Estimates for ideal, clean interfaces

| formula | theory | remark | work of separation W_sep [J/m2] |
|---|---|---|---|
| FePt(100) on a SrBi₂Ta₂O₉(100) substrate | surrogate r2SCAN+rVV10 | this method failed a lab check: work of separation | 2.32 |
| Rh(111) coating on Si₃N₄(101̄0) (α-silicon nitride structure) | surrogate r2SCAN+rVV10 | this method failed its lab check | 2.82 |
| YSi(111) on a KLaS₂(0001) substrate | surrogate r2SCAN+rVV10 | this method failed a lab check: work of separation | 0.24 |
| Na₂S₅(001) on a NaLuS₂(101̄4) substrate | surrogate r2SCAN+rVV10 | - | 0.38 |
| Dy(101̄0) on an A15 W(100) substrate | surrogate r2SCAN+rVV10 | - | 3.88 |
| CoAl(110) coating on B-terminated Ta₂B(001) (CuAl2 structure) | surrogate r2SCAN+rVV10 | this method has passed no lab check, and failed one on pairs that react | 4.2 |
| I4/mcm TiSb2(110) on Pbcn FeAl3Si2(100) | surrogate r2SCAN+rVV10 | - | 2.22 |
| Sr(0001) on a V₂AlC(0001) substrate | surrogate r2SCAN+rVV10 | - | 1.99 |
| Cr₂AlC(101̄0) on a CaCd₂P₂(0001) substrate | surrogate r2SCAN+rVV10 | this method failed a lab check: work of separation | 1 |
| LaNi₂(110) on a B(112̄0) substrate | surrogate r2SCAN+rVV10 | this method failed a lab check: work of separation | 4.22 |
| R-3 ZnSnF6(01-12) on F-43m GaN(110) | surrogate r2SCAN+rVV10 | - | 0.85 |
| HfB₂(0001) on a TaSi₂(0001) substrate | surrogate r2SCAN+rVV10 | - | 5.2 |
| Co₂Si(100) on an In₂Si₂O₇(110) substrate | surrogate r2SCAN+rVV10 | this method failed a lab check: work of separation | 2 |
| PtSn₂(111) on a W₂C(010) substrate | surrogate r2SCAN+rVV10 | - | 2.59 |
| Ba₂ZrO₄(001) on a ZnIn₂Te₄(100) substrate | surrogate r2SCAN+rVV10 | - | 0.34 |
| NbAs(103) on an YbSi₂(112̄1) substrate | surrogate r2SCAN+rVV10 | - | 1.68 |
| Fd-3m YPt2(111) on P-3m1 SrMg2Bi2(0001) | surrogate r2SCAN+rVV10 | this method failed a lab check: work of separation | 1.78 |
| ZrS(001) on a Cu₂ZnSnS₄(100) substrate | surrogate r2SCAN+rVV10 | this method failed a lab check: work of separation | 0.75 |
| TaP(101) on a Hf₃AlN(001) substrate | surrogate r2SCAN+rVV10 | - | 4.76 |
| AlTi₄N₃(0001) on a TmAu(111) substrate | surrogate r2SCAN+rVV10 | - | 3.29 |
| Fe(110) coating on B-terminated MgB₂(101̄4) (aluminium diboride structure) | surrogate r2SCAN+rVV10 | this method has passed no lab check, and failed one on pairs that react | 3.24 |
| R-3m Bi2Te3(0001) on Fm-3m NdN(100) | surrogate r2SCAN+rVV10 | - | 0.67 |
| Im-3m Li(110) on Fm-3m KCl(100) | surrogate r2SCAN+rVV10 | this method failed a lab check: work of separation | 0.2 |
| Pt(100) on an YSi(111) substrate | surrogate r2SCAN+rVV10 | - | 4.61 |